Surrogate-model predictions

Q: What does ML-estimated r2SCAN+rVV10 give for cubic cobalt monosilicide (110) with a rutile-type ruthenium dioxide (110) overlayer?
A: The work of separation is 2.57 J/m².

Q: What does ML-estimated r2SCAN+rVV10 give for tetragonal strontium tungstate (101) with a monoclinic Nb2Se3(10-1) overlayer (remark: this method failed a lab check: work of separation)?
A: The work of separation is 0.48 J/m².

Q: What does ML-estimated r2SCAN+rVV10 give for tetragonal tin monoxide (001) with a hexagonal AuSn(10-10) overlayer (remark: this method failed a lab check: work of separation)?
A: The work of separation is 0.4 J/m².

Q: What does ML-estimated r2SCAN+rVV10 give for hexagonal SrIn2P2(0001) with a cubic nickel monoaluminide (110) overlayer (remark: this method failed a lab check: work of separation)?
A: The work of separation is 2.05 J/m².

Task: estimate the ML-estimated r2SCAN+rVV10 result for body-centered cubic potassium(110) with a rhombohedral LiPb(11-20) overlayer.
Answer: work of separation 0.61 J/m²

Q: What does ML-estimated r2SCAN+rVV10 give for tetragonal molybdenum dioxide (100) with a hexagonal magnesium(10-11) overlayer?
A: The work of separation is 2.16 J/m².

Q: What does ML-estimated r2SCAN+rVV10 give for tetragonal copper indium sulfide (110) with a cubic scandium trialuminide (110) overlayer (remark: this method failed a lab check: work of separation)?
A: The work of separation is 1.87 J/m².

Q: What does ML-estimated r2SCAN+rVV10 give for monoclinic Ag2SiS3(001) with a B1 lithium hydride (100) overlayer?
A: The work of separation is 0.47 J/m².

Q: What does ML-estimated r2SCAN+rVV10 give for body-centered cubic tungsten(110) with a tetragonal Cr5B3(101) overlayer?
A: The work of separation is 5.82 J/m².

Task: estimate the ML-estimated r2SCAN+rVV10 result for Fm-3m TiN(100) on Pm-3m FeRh(100).
Answer: work of separation 3.99 J/m²

Q: What does ML-estimated r2SCAN+rVV10 give for cubic sodium fluoride (100) with a tetragonal tungsten disilicide (110) overlayer (remark: this method failed a lab check: work of separation)?
A: The work of separation is 0.56 J/m².

Q: What does ML-estimated r2SCAN+rVV10 give for L12 ThRh3(100) with a body-centered cubic lithium(100) overlayer?
A: The work of separation is 3.14 J/m².

Task: estimate the ML-estimated r2SCAN+rVV10 result for cubic niobium-tin(100) with a tetragonal Zr5Te4(100) overlayer.
Answer: work of separation 1.48 J/m²

Q: What does ML-estimated r2SCAN+rVV10 give for half-Heusler YNiSb(110) with an orthorhombic Pd3S(001) overlayer (remark: this method failed a lab check: work of separation)?
A: The work of separation is 2.66 J/m².

Task: estimate the ML-estimated r2SCAN+rVV10 result for hexagonal beryllium oxide (10-10) with a rhombohedral Ba2NF(10-14) overlayer.
Answer: work of separation 0.54 J/m²

Q: What does ML-estimated r2SCAN+rVV10 give for trigonal Ti3O(10-11) with a tantalum nitride (10-10) [P-62m] overlayer?
A: The work of separation is 4.85 J/m².

Q: What does ML-estimated r2SCAN+rVV10 give for Pm-3m YbHg(110) on I-42d CuInSe2(101) (remark: this method failed a lab check: work of separation)?
A: The work of separation is 1.79 J/m².

Task: estimate the ML-estimated r2SCAN+rVV10 result for cubic potassium chloride (100) with an orthorhombic lead chloride (001) overlayer.
Answer: work of separation 0.27 J/m²

Task: estimate the ML-estimated r2SCAN+rVV10 result for Fd-3m LuRh2(110) on R-3m B6P(10-11) (remark: this method failed a lab check: work of separation).
Answer: work of separation 4.57 J/m²

Task: estimate the ML-estimated r2SCAN+rVV10 result for hexagonal CaAgAs(10-10) with a face-centered cubic thorium(111) overlayer (remark: this method failed a lab check: work of separation).
Answer: work of separation 2.12 J/m²

Q: What does ML-estimated r2SCAN+rVV10 give for Fm-3m Ni(100) on P-3m1 Pd3P2S8(0001) (remark: this method failed a lab check: work of separation)?
A: The work of separation is 1.24 J/m².

Q: What does ML-estimated r2SCAN+rVV10 give for Im-3m Nb(110) on P4mm PbTiO3(100) (remark: this method failed a lab check: work of separation)?
A: The work of separation is 2.51 J/m².

Task: estimate the ML-estimated r2SCAN+rVV10 result for monoclinic Pt3Si(11-1) with an orthorhombic yttrium monosilicide (111) overlayer.
Answer: work of separation 3.25 J/m²

Q: What does ML-estimated r2SCAN+rVV10 give for Ibam SiSe2(010) on P4/nmm SnO(001)?
A: The work of separation is 0.19 J/m².